# Values estimated by a neural network for possibly hypothetical materials (not first-principles results)

Task: estimate the ML-r2SCAN+rVV10 result for Sn15H14N2O (P-3m1).
Answer: m_e* 0.36 m₀

Task: estimate the ML-r2SCAN+rVV10 result for C3H5NS2 (P-6c2).
Answer: m_e* 2.69 m₀

Q: What does ML-r²SCAN give for Sn3Ni4GeN8 (C2/m)?
A: The m_e* is 0.51 m₀.

Q: What does ML-r2SCAN+rVV10 give for PtSbAs (Pca21)?
A: The m_e* is 0.205 m₀.

Task: estimate the ML-r²SCAN result for Rb2SbO6H5 (P-1).
Answer: m_e* 0.51 m₀

Task: estimate the ML-r²SCAN result for In2MnGeN4 (I-42m).
Answer: m_e* 0.154 m₀

Q: What does ML-r2SCAN+U give for RaBi2TeAs2PbO12 (P312)?
A: The m_e* is 0.72 m₀.

Task: estimate the ML-r²SCAN result for MoMgBaO5 (P2_12_12_1).
Answer: m_e* 5.6 m₀

Task: estimate the ML-r2SCAN+rVV10 result for ThBaTl2Se4 (P2/m).
Answer: m_e* 0.94 m₀

Task: estimate the ML-r2SCAN+U result for MoTaSn2O6 (I4/m).
Answer: m_e* 0.53 m₀

Q: What does ML-r²SCAN give for CuLiK2H4 (Fddd)?
A: The m_e* is 0.59 m₀.

Q: What does ML-r²SCAN give for AcHF10Al2 (P2_1/m)?
A: The m_e* is 0.59 m₀.

Task: estimate the ML-r²SCAN result for In2Ag2SeS3 (C2).
Answer: m_e* 0.128 m₀

Task: estimate the ML-r²SCAN result for Ag2In6Na5F25 (Cmmm).
Answer: m_e* 0.57 m₀

Task: estimate the ML-r2SCAN+rVV10, without spin-orbit coupling, over all directions result for Bi7Ag3Se12 (C2/m).
Answer: m_e* 0.233 m₀

Q: What does ML-r2SCAN+rVV10 give for Re3Se4Cl (P-1)?
A: The m_e* is 1.60 m₀.

Q: What does ML-r2SCAN+rVV10 give for K2TiTeS2 (Pmc21)?
A: The m_e* is 1.74 m₀.

Task: estimate the ML-r2SCAN+rVV10 result for P24H30S2Se4 (P-1).
Answer: m_e* 1.97 m₀

Task: estimate the ML-r2SCAN+U+rVV10 result for ULiNaBr6 (P-31c).
Answer: m_e* 30 m₀

Q: What does ML-r²SCAN give for Np2Li3NaSe6 (C2/m)?
A: The m_e* is 12.6 m₀.

Task: estimate the ML-r2SCAN+rVV10 result for C12H19Cl3N2O (P1).
Answer: m_e* 7.6 m₀

Task: estimate the ML-r²SCAN result for La4Ta3SbPdPt3O24 (P312).
Answer: m_e* 5.7 m₀

Q: What does ML-r²SCAN give for K3SiH7 (C2/m)?
A: The m_e* is 0.64 m₀.

Task: estimate the ML-r2SCAN+rVV10 result for Sr2DyInTe5 (Cmc21).
Answer: m_e* 0.30 m₀

Task: estimate the ML-r2SCAN+rVV10 result for LuKFr2Cl6 (Fm-3m).
Answer: m_e* 0.42 m₀

Q: What does ML-r²SCAN give for Pb2HBrO6 (P1)?
A: The m_e* is 1.11 m₀.

Q: What does ML-r²SCAN give for RuAg2SrRaF10 (R-3)?
A: The m_e* is 30 m₀.

Task: estimate the ML-r2SCAN+rVV10 result for C7H13NO4 (Pc).
Answer: m_e* 6.0 m₀

Q: What does ML-r²SCAN give for Bi7CoAlCl15 (C2/m)?
A: The m_e* is 2.05 m₀.

Q: What does ML-r2SCAN+rVV10 give for YLa2Tl3S6 (C2/m)?
A: The m_e* is 1.24 m₀.

Task: estimate the ML-r2SCAN+rVV10 result for Tl5ICl4 (R-3m).
Answer: m_e* 0.38 m₀

Q: What does ML-r²SCAN give for SnMnAg2S4 (Pmn2_1)?
A: The m_e* is 0.230 m₀.